ML estimates (not simulated directly)

Task: estimate the ML-r²SCAN+D3 result for melt-quenched amorphous S-Ge-Si (20 at.% Ge and 10 at.% Si, balance S) (remark: a learned potential made the glass).
Answer: formation energy -0.3 eV/atom

Q: What does ML-r²SCAN give for melt-quenched amorphous aluminum scandium oxynitride (Al0.61Sc0.39O1.167N0.222) (remark: a learned potential made the glass)?
A: The formation energy is -3.0 eV/atom.

Task: estimate the ML-r²SCAN+D3 result for melt-quenched amorphous S0.38Se0.35Ge0.16As0.11 (remark: a learned potential made the glass).
Answer: formation energy -0.1 eV/atom

Q: What does ML-r²SCAN give for amorphous Ta69Se17La14 oxynitride with 40% N (remark: a learned potential made the glass)?
A: The formation energy is -2.1 eV/atom.

Q: What does ML-r²SCAN+D3 give for amorphous Ge51Te49 (remark: a learned potential made the glass)?
A: The formation energy is 0.0 eV/atom.

Task: estimate the ML-r²SCAN+D3 result for melt-quenched amorphous Ge0.57Se0.37Te0.06 (remark: a learned potential made the glass).
Answer: formation energy 0.0 eV/atom

Task: estimate the ML-r²SCAN+D3 result for melt-quenched amorphous As0.42Te0.36S0.12Si0.1 (remark: a learned potential made the glass).
Answer: formation energy 0.0 eV/atom

Q: What does ML-r²SCAN give for melt-quenched amorphous silicon tantalum oxynitride (Si0.68Ta0.32O1.492N0.446) (remark: a learned potential made the glass)?
A: The formation energy is -2.4 eV/atom.